# ML estimates (not calculations)

We ran ML-r2SCAN with HSE06 band edges on silicon (100) with a Hf₅Si₃ overlayer, with segregated Ge (remark: this method failed a lab check) and found that its barrier height ΦBn is 0.3 eV.

When InAlAs₂ (001) with a CoGa overlayer is calculated with ML-r2SCAN with HSE06 band edges (remark: this method failed a lab check), the barrier height ΦBn is 0.6 eV.